tetragonal ScAl4Zn5 (space group P4/mmm) by ML-r²SCAN → plasma frequency 6.1 eV
monoclinic Cs5ReO6 (space group C2/m) by ML-r²SCAN → hole mass 7 m_e
monoclinic Sc6InGa14Sn14P24Ru (space group C2) by ML-r2SCAN+rVV10 → shear modulus 37 GPa
Fm-3m NaF(100) on Pnma Ba3GeO(010) by ML-r2SCAN+rVV10 (remark: this method failed a lab check) → work of separation 0.4 J/m²
hexagonal selenium trioxide (space group P6_3/m) by ML-r²SCAN → static dielectric constant 5.2
Na2Cu2Sn2RuS7 (space group P-3m1) by ML-r²SCAN → plasma frequency 1.6 eV
monoclinic HfWO2I4 (space group C2/m) by ML-r²SCAN → bulk modulus 26 GPa
BaTb2CaO5 (space group Pnma) by ML-r2SCAN, quasi-harmonic to first order → mean linear thermal expansion at 300 K by r2SCAN 11 10⁻⁶/K
melt-quenched amorphous Nb0.66Zr0.34O2.33 by ML-r2SCAN+rVV10 (remark: a learned potential made the glass) → density 4.7 g/cm³
Ca3H5Br (space group P21), (100) surface by ML-r²SCAN → ionization energy 5.2 eV
trigonal Rb2Pb2Ti2O7 (space group P-3m1) by ML-r2SCAN+U → shear modulus 20 GPa
trigonal V3PdW5Au (space group P-3m1) by ML-r²SCAN → estimated band gap 0.0 eV
hexagonal Mg2GaSbTe2 (space group P6_3mc), (10-10) face by ML-r2SCAN+rVV10 → surface energy 0.5 J/m2
GaN(0001) with a HfRh overlayer by ML-r2SCAN with HSE06 band edges (remark: this method failed a lab check) → electron barrier 0.7 eV
interface of GaP0.75As0.25 with GaSb0.1875As0.8125 on a (001) In0.082Ga0.918As substrate by ML-HSE06 + spin-orbit coupling (remark: this method failed a lab check) → electron barrier from the first layer into the second -0.1 eV
MnNi3 (space group P63/mmc), (0001) surface by ML-RPBE → adsorption energy of N by RPBE -0.2 eV